Values estimated by a neural network for possibly hypothetical materials.

LiCr4Rh(CO)20(C2HPF2)3(CP)F2 [P1] by ML-r²SCAN+rVV10 => estimated band gap 1.06 eV
rhombohedral Gd<sub>15</sub>AcBi<sub>16</sub>O<sub>48</sub> [R3] by ML-DFT-r2SCAN => estimated band gap 3.13 eV
Na3Al2PaTe6 [C2/m] by ML-DFT-r2SCAN => estimated band gap 0.40 eV
Nb4MoS8 [P63/mmc] by ML-DFT-r2SCAN => estimated band gap 0.00 eV
tetragonal K<sub>2</sub>Na<sub>2</sub>VMo<sub>3</sub>O<sub>12</sub> [P4mm] by ML-DFT-r2SCAN => estimated band gap 0.00 eV
monoclinic Ca<sub>2</sub>TiTaN<sub>4</sub> [P2/m] by ML-DFT-PBEsol => estimated band gap 0.00 eV
Ta4Ni11Be [Pm-3m] by ML-DFT-r2SCAN => estimated band gap 0.00 eV
orthorhombic FeNi<sub>4</sub>Ga<sub>6</sub> [Immm] by ML-DFT-r2SCAN => estimated band gap 0.00 eV
SmNb4S8 [P63/mmc] by ML-DFT-r2SCAN (remark: 4f levels left out) => estimated band gap 0.00 eV
orthorhombic Na<sub>5</sub>Cr<sub>2</sub>O<sub>10</sub> [Amm2] by ML-r²SCAN+U+rVV10 => estimated band gap 1.37 eV
Y36CrMo5O72 [P-1] by ML-DFT-r2SCAN => estimated band gap 1.20 eV
orthorhombic V<sub>60</sub>Zn<sub>15</sub>Pd<sub>2</sub>Pt<sub>3</sub> [Pmmm] by ML-DFT-r2SCAN => estimated band gap 0.00 eV